NbRh3 on top of F-terminated diamond(110) | ML-r2SCAN with HSE06 band edges (remark: this method failed a lab check) | electron Schottky barrier: 1.0 eV
Mo2B on top of AlGaN2(000-1) | ML-r2SCAN with HSE06 band edges (remark: this method failed a lab check) | electron Schottky barrier: 1.4 eV
Zr3In on top of BP(110) | ML-r2SCAN with HSE06 band edges (remark: this method failed a lab check) | electron Schottky barrier: 1.2 eV
AuCu3 on top of InP(100) | ML-r2SCAN with HSE06 band edges (remark: this method failed a lab check) | electron Schottky barrier: 0.4 eV
MgCu2 on Si(110) | ML-r2SCAN with HSE06 band edges (remark: this method failed a lab check) | electron Schottky barrier: 0.5 eV
YCu5 on 3C-SiC(001) | ML-r2SCAN with HSE06 band edges (remark: this method failed a lab check) | electron Schottky barrier: 0.5 eV
PtAl2 on top of BP(001) | ML-r2SCAN with HSE06 band edges (remark: this method failed a lab check) | electron Schottky barrier: 1.3 eV
Zr3Au on top of AlN(000-1) | ML-r2SCAN with HSE06 band edges (remark: this method failed a lab check) | electron Schottky barrier: 1.2 eV
MoSi2 on F-terminated diamond(001) | ML-r2SCAN with HSE06 band edges (remark: this method failed a lab check) | electron Schottky barrier: 1.7 eV
VIr on H-terminated diamond(111) | ML-r2SCAN with HSE06 band edges (remark: this method failed a lab check) | electron Schottky barrier: 4.4 eV
HfGe2 on top of N-terminated diamond(100) | ML-r2SCAN with HSE06 band edges (remark: this method failed a lab check) | electron Schottky barrier: 3.3 eV
VB2 on top of InAlAs2(001) | ML-r2SCAN with HSE06 band edges (remark: this method failed a lab check) | electron Schottky barrier: 0.5 eV
HfPd3 on top of Si(100), with segregated Ga | ML-r2SCAN with HSE06 band edges (remark: this method failed a lab check) | electron Schottky barrier: 0.6 eV
HfW2 on top of 3C-SiC(100) | ML-r2SCAN with HSE06 band edges (remark: this method failed a lab check) | electron Schottky barrier: 0.4 eV
NbB2 on top of Si(100) | ML-r2SCAN with HSE06 band edges (remark: this method failed a lab check) | electron Schottky barrier: 0.4 eV
TiCr2 on top of GaAs(110) | ML-r2SCAN with HSE06 band edges (remark: this method failed a lab check) | electron Schottky barrier: 0.5 eV
PdGe on top of H-terminated diamond(111) | ML-r2SCAN with HSE06 band edges (remark: this method failed a lab check) | electron Schottky barrier: 4.8 eV
Cr3Ge on top of AlSb(001) | ML-r2SCAN with HSE06 band edges (remark: this method failed a lab check) | electron Schottky barrier: 1.0 eV
Ta2B on top of GaAs(110) | ML-r2SCAN with HSE06 band edges (remark: this method failed a lab check) | electron Schottky barrier: 0.4 eV
PtIn2 on top of AlGaN2(0001) | ML-r2SCAN with HSE06 band edges (remark: this method failed a lab check) | electron Schottky barrier: 1.7 eV
Ta5Si3 on AlN(000-1) | ML-r2SCAN with HSE06 band edges (remark: this method failed a lab check) | electron Schottky barrier: 2.4 eV
EuSi2 on top of Si(100), with segregated As | ML-r2SCAN with HSE06 band edges (remark: this method failed a lab check) | electron Schottky barrier: 0.4 eV
Mg2Er on top of Ge(111) | ML-r2SCAN with HSE06 band edges (remark: this method failed a lab check; 4f levels left out) | electron Schottky barrier: 0.4 eV
Er5Si3 on top of Si(110), with segregated Ge | ML-r2SCAN with HSE06 band edges (remark: this method failed a lab check; 4f levels left out) | electron Schottky barrier: 0.4 eV